Values estimated by a neural network for known or invented materials (not first-principles results).

ML-DFT (r2SCAN) predicts that NaCsTeOF6 (Cmc21, no. 36) has a hole effective mass of 25.2 m_0.

ML-DFT (r2SCAN) gives AlLiSi3O8 (P-1, no. 2) a hole effective mass of 9.4 m_0.

ML-DFT (r2SCAN) predicts that V3N5 (Cm, no. 8) has an average linear thermal expansion coefficient at 300 K of 5.3 ppm/K.

ML-hybrid DFT (HSE06) predicts that CaMgCo2F8 (Cmmm) has an estimated bandgap of 5.23 eV.

ML-DFT (r2SCAN) predicts that PaDyO4 (P4/mmm, no. 123) has a m_e* of 1.82 m_0.

ML-r²SCAN+rVV10 gives a film of V(110) on CoSi(001) (remark: this method failed a lab check) an ideal work of separation (W_sep) of 4.72 J/m^2.

ML-r²SCAN+D3 predicts that melt-quenched amorphous germanium-arsenic-tellurium (19 at.% Ge, 2 at.% As and 79 at.% Te) (remark: a learned potential made the glass) has a per-atom formation energy of 0.08 eV per atom.

ML-r²SCAN with HSE06's shift gives amorphous Al68Ta19La13 oxide (remark: a learned potential made the glass; this method failed a lab check) an estimated optical band gap (Tauc) of 5.27 eV.

ML-r²SCAN+D3 predicts that amorphous As40Sb13Ga13S34 (remark: a learned potential made the glass) has a per-atom formation energy of -0.18 eV per atom.

ML-r²SCAN with HSE06 band edges predicts that a Li_Mg center in MgCu2SiSe2S2 (Fmm2, no. 42) (at the allowed chemical potentials that minimize its formation energy) (remark: further charges may be stable) has a defect formation energy with E_F halfway between the VBM and CBM of -0.38 eV.

ML-DFT (r2SCAN) predicts that Mg2La on SiGe(001) has an interfacial energy of -0.68 J/m^2.

ML-r²SCAN+rVV10 predicts that Zr11ScLiO23 (P1, no. 1) has an enthalpy of formation of -3.65 eV per atom.

ML-DFT (r2SCAN) predicts that a (111) slab of Ir5Ni4Cr (P4/mmm, no. 123) has a WF of 5.08 eV.

ML-DFT (r2SCAN) predicts that Ga2AuMgBa (I-4m2, no. 119) has a bulk modulus B of 52 GPa.

ML-r²SCAN, quasi-harmonic to first order predicts that Ga6Ge12Sb2P (Pmm2, no. 25) has an average linear CTE at 300 K (r2SCAN) of 6.9 ppm/K.

ML-r²SCAN+D3 predicts that melt-quenched amorphous germanium-silicon-tellurium (28 at.% Ge, 6 at.% Si and 66 at.% Te) (remark: a learned potential made the glass) has an estimated band gap excluding tail states of 0.95 eV.

ML-HSE06 + SOC gives the junction between In0.5625Al0.4375As0.875Sb0.125 and AlPSb (Sb fraction 0.5625), strained to InP (001) (remark: this method failed a lab check) a ΔE_v (In0.5625Al0.4375As0.875Sb0.125 relative to AlP0.4375Sb0.5625) of 0.04 eV.

ML-DFT (r2SCAN) predicts that TaGdO3 (P21, no. 4) has a hole effective mass of 1.16 m_0.

ML-DFT (r2SCAN) gives SnMg3Y2 (Pmm2, no. 25) an unscreened plasma frequency of 3.55 eV.

ML-r²SCAN+rVV10 predicts that the Nb3Se4(11-20) (P63/m)/MnF2(101) (P42/mnm) interface (remark: this method failed a lab check) has a separation work of 0.67 J/m^2.

ML-r²SCAN+rVV10 with HSE06 band edges gives 1L HfS2/RhTe2 (remark: this method failed a lab check) a Schottky barrier height for electrons of 0.33 eV.

an ML model of the bands' velocities (r²SCAN, with PBEsol's spin-orbit correction) predicts that Ta2C (tantalum hemicarbide) (P-31m, no. 162) has a Drude plasma frequency calculated with r2SCAN of 3.28 eV.

ML-r²SCANh predicts that GaTlO3 (R3c, no. 161) has an enthalpy of formation of -1.37 eV per atom.

ML-hybrid DFT (HSE06) gives Bi2ErO4F (P4/mmm, no. 123) (remark: 4f levels left out) an estimated bandgap of 2.32 eV.

ML-DFT (r2SCAN) predicts that a V_Er^× center in Ni4ErAs2 (P42/mnm, no. 136) (Er-rich conditions) has an E_form of 4.10 eV.

an ML model of the study of adsorption in HSE06 (starting from r²SCAN's structures) predicts that a (001) slab of GaZrY (I4/mmm, no. 139) has a ΔE_ads(CO) at the HSE06 level of -1.54 eV.

ML-DFT (r2SCAN) gives a (110) slab of MnTa3 (Fm-3m, no. 225) a surface energy of 2.54 J/m^2.

ML-r²SCAN+U gives Fe23Zn6O40 (Cm, no. 8) (evaluated at temperature T = 300 K) a k_L (no isotope scattering) of 10.2 W/m-K.

ML-DFT (r2SCAN) predicts that a (11-20) slab of VZn35O36 (P3m1, no. 156) has a surface energy of 1.14 J/m^2.

ML-r²SCAN+rVV10 predicts that Y6TiF22 (P-1) has an estimated bandgap of 4.31 eV.

ML-r²SCAN+rVV10 with HSE06 band edges gives Fe vacancy in BaFe2S4 (P4/nbm) (remark: further charges may be stable) an E(0/-) - E_VBM of 1.32 eV.

ML-DFT (r2SCAN) gives Br in Al at 600 K a segregation free energy at grain boundaries (ΔF_seg) of -1.63 eV.